Rough figures, taken from calculations and perturbed at random

Compound  Space group  System  Theory  Remark  Result
monoclinic hafnium(IV) oxide  P2_1/c  Ba_Hf–Al_Hf pair  approximate HSE06  the host may rearrange around Al_Hf–Ba_Hf(0); the host may rearrange around Ba_Hf(0)  complex binding energy for neutral pair from neutral constituents (positive if bound) 2.09 eV
4H-carborundum  -  O_C–Mg_Si pair  approximate HSE06  -  complex binding energy for Fermi level in the middle of the gap (positive if bound) 3.63 eV
α-quartz silicon(IV) oxide  P3_221  S_O–Al_Si pair  approximate HSE06  -  complex binding energy for Al_Si⁻ + S_O⁰ -> (Al_Si–S_O)⁻ (positive if bound) 0.14 eV
m-zirconium(IV) oxide  -  V_O–Si_Zr pair  approximate HSE06  -  complex binding energy for neutral pair from neutral constituents (positive if bound) 0.78 eV
B4 zinc monoxide  -  V_O–Ga_Zn pair  approximate HSE06  -  complex binding energy for Ga_Zn⁺ + V_O²⁺ -> (Ga_Zn–V_O)³⁺ (positive if bound) -0.95 eV
wurtzite GaN  P63mc  Ge on Ga's site next to a vacancy of N  approximate HSE06  -  complex binding energy for Ge_Ga⁺ + V_N⁺ -> (Ge_Ga–V_N)²⁺ (positive if bound) -0.31 eV